Ga/ZnO(0001); ML-r2SCAN; interface energy per unit area: 0.3 J/m^2
Hf/CdSe(10-10); ML-r2SCAN; interface energy per unit area: -0.5 J/m^2
Y5Sn3/ZnO(10-10); ML-r2SCAN; interface energy per unit area: -3.8 J/m^2
VNi2/AlN(000-1); ML-r2SCAN; interface energy per unit area: 2.7 J/m^2
TiRu/AlSb(110); ML-r2SCAN; interface energy per unit area: 1.0 J/m^2
LaTe on InAs(110); ML-r2SCAN; interface energy per unit area: 0.0 J/m^2
ZrNi2Ga/CdTe(001); ML-r2SCAN; interface energy per unit area: 0.3 J/m^2
WC/InGaP2(001); ML-r2SCAN; interface energy per unit area: 2.1 J/m^2
Pt2Si/4H-SiC(000-1); ML-r2SCAN; interface energy per unit area: 1.3 J/m^2
Pd2Si/β-Ga2O3(001); ML-r2SCAN; interface energy per unit area: 1.2 J/m^2
TaC/4H-SiC(0001); ML-r2SCAN; interface energy per unit area: 1.8 J/m^2
PtTe/BP(110); ML-r2SCAN; interface energy per unit area: 1.2 J/m^2
Zr2Ag/AlAs(110); ML-r2SCAN; interface energy per unit area: -0.1 J/m^2
Zr5Pb3 on GaSb(001); ML-r2SCAN; interface energy per unit area: -0.1 J/m^2
LaC2/GaSb(100); ML-r2SCAN; interface energy per unit area: -0.4 J/m^2
VRh/Ge(100); ML-r2SCAN; interface energy per unit area: 0.3 J/m^2
V3Pd on GaAs(001); ML-r2SCAN; interface energy per unit area: 0.6 J/m^2
Pd5B2/BAs(001); ML-r2SCAN; interface energy per unit area: 0.7 J/m^2
ZrAg/InAlP2(110); ML-r2SCAN; interface energy per unit area: -0.7 J/m^2
V2C on Si(001), with segregated Sc; ML-r2SCAN; interface energy per unit area: 1.0 J/m^2
TiIr/In2AsP(110); ML-r2SCAN; interface energy per unit area: 0.6 J/m^2
Ti5Si3/Cd2SeTe(001); ML-r2SCAN; interface energy per unit area: 0.3 J/m^2
BeAu on InAlP2(001); ML-r2SCAN; interface energy per unit area: 0.7 J/m^2
Pt on BeTe(110); ML-r2SCAN; interface energy per unit area: -0.4 J/m^2
Ir2Si/AlN(0001); ML-r2SCAN; interface energy per unit area: 1.8 J/m^2
Co on Cd2SeTe(001); ML-r2SCAN; interface energy per unit area: 1.9 J/m^2
Mg2Er/AlN(0001); ML-r2SCAN; interface energy per unit area: 1.1 J/m^2
Mo2N on ZnS(110); ML-r2SCAN; interface energy per unit area: 1.3 J/m^2
Ti3AlC2/ZnO(0001); ML-r2SCAN; interface energy per unit area: -4.8 J/m^2
LaPd5/CdTe(110); ML-r2SCAN; interface energy per unit area: -0.2 J/m^2
WIr/ZnO(10-10); ML-r2SCAN; interface energy per unit area: 2.2 J/m^2
LaPd5/AlGaN2(000-1); ML-r2SCAN; interface energy per unit area: 1.3 J/m^2